Compound & Space group & Theory & Formation energy per atom including spin-orbit coupling [eV atom⁻¹] \\
\hline
AsGe$_6$Te$_8$ & P$\bar{3}$ & ML-r²SCAN & 0.0 \\